# Values estimated by a neural network for possibly hypothetical materials (not simulated directly)

When Ga2Zr3Si2Ge4 in C222_1, No. 20 is calculated with ML-DFT-r2SCAN, the shear modulus is 89 GPa.
We ran ML-r²SCAN+rVV10 on PbP2O6F2 in P-3, No. 147 and found that its shear modulus is 22 GPa.